Surrogate-model predictions

formula  symmetry  system  theory  remark  result
diamond cubic Si  Fd-3m  interstitial Cu next to interstitial N  surrogate HSE  shallow levels aren't counted  transition level below conduction band (+2/+1) 1.13 eV
cubic Y2O3  Ia-3  C on Y's site next to S on O's site  estimated HSE  shallow levels aren't counted  transition level below conduction band (+5/+3) 4.69 eV
wurtzite GaN  -  N(i)–F(N) complex  surrogate HSE  shallow levels aren't counted  transition level below conduction band (+2/+1) 2.88 eV
wurtzite OZn  -  Cr(i)–Si(Zn) complex  surrogate HSE  shallow levels aren't counted  transition level below conduction band (+4/+3) 1.8 eV